Approximate values from a learned model for materials that may not exist (not calculations)

Compound  Symmetry  Functional  Density of states at the Fermi level [per eV per atom]
YNi4Au  F-43m  ML-DFT (r2SCAN)  0.80
Ca2TaO3  Immm  ML-DFT (r2SCAN)  0.210
Pd6Cu2Ga  Fmmm  ML-DFT (r2SCAN)  0.415
ThCoGa5  P4/mmm  ML-DFT (r2SCAN)  0.317
Ca9La11Sc2Cu4Pt2  Pm  ML-DFT (r2SCAN)  0.92
SrCa2Ru  P4/m  ML-DFT (r2SCAN)  0.538
Sr4HfNb9O18  P4/mmm  ML-DFT (r2SCAN)  0.139
Y3Co2CuBi6Au36  P4/nmm  ML-DFT (r2SCAN)  0.361
MnPt4Cu4  I4/mmm  ML-DFT (r2SCAN)  0.430
Mg8PdSn2  I4/mmm  ML-DFT (r2SCAN)  0.288
Hf5WIn2  I4/mmm  ML-DFT (r2SCAN)  0.622
Pd3Pt4Bi2  P3m1  ML-DFT (r2SCAN)  0.588
Au5ZnBi  P4/mmm  ML-DFT (r2SCAN)  0.349
ScHf2Fe9  R-3m  ML-DFT (r2SCAN)  0.400
Ni5SbGa4  P4/mmm  ML-DFT (r2SCAN)  0.439
Ba2Ag5LiAl4  Amm2  ML-DFT (r2SCAN)  0.393
Y30MnSi3As15S11  P4bm  ML-DFT (r2SCAN)  0.221
Co6Si4Ag3Pd3  P-62m  ML-DFT (r2SCAN)  0.400
La3Fe2Hg7  P-3m1  ML-DFT (r2SCAN)  0.649
Mg4In2FeRu6Pt  Fm-3m  ML-DFT (r2SCAN)  0.74
V2CrSi2  C2/m  ML-DFT (r2SCAN)  0.576
HfAl2Ni12Pd  P63/mmc  ML-DFT (r2SCAN)  0.81
Sr2Cu3GaGe4  P-4m2  ML-DFT (r2SCAN)  0.299
Ca5AgGa4  P4/mmm  ML-DFT (r2SCAN)  0.464